{"compound": "rhombohedral AgScO2 (0001)/tetragonal SnF4 (001) interface", "method": "ML-r²SCAN+rVV10 with HSE06 band edges", "valence band discontinuity ΔEv (positive if higher in AgScO2) [eV]": 4.90}
{"compound": "amorphous boron aluminum oxynitride (Al/(B+Al) = 0.3, N/(N+O) = 0.16)", "method": "ML-r²SCAN with HSE06's shift", "remark": "a learned potential made the glass; this method failed a lab check", "predicted Tauc-plot optical bandgap [eV]": 5.88}
{"compound": "amorphous silicon lanthanum magnesium oxynitride (La/(Si+La+Mg) = 0.14, Mg/(Si+La+Mg) = 0.08, N/(N+O) = 0.4)", "method": "ML-HSE06 hybrid DFT", "remark": "a learned potential made the glass", "predicted band gap (tail states included) [eV]": 4.36}
{"compound": "NaGaBr4", "space_group": "Pnma", "method": "ML-r²SCAN+rVV10", "effective hole mass [m₀]": 3.23}
{"compound": "titanium (Ti)", "space_group": "P6/mmm, hexagonal", "system": "silicon dissolved at low concentration", "method": "ML-r2SCAN meta-GGA", "solution energy relative to the elemental solute [eV]": -1.32}
{"compound": "Na4SnTeS3", "space_group": "P21", "system": "(10-1) surface", "method": "ML-r²SCAN+rVV10", "E_vac − E_VBM [eV]": 4.73}
{"compound": "Cu(ClO3)2", "space_group": "P2_1, monoclinic", "system": "(10-2)-oriented surface", "method": "ML-r²SCAN+U+rVV10", "E_vac − E_VBM [eV]": 8.03}
{"compound": "Zr5Co2Bi2", "space_group": "Amm2, orthorhombic", "method": "ML-r2SCAN meta-GGA", "formation enthalpy [eV atom⁻¹]": -0.32}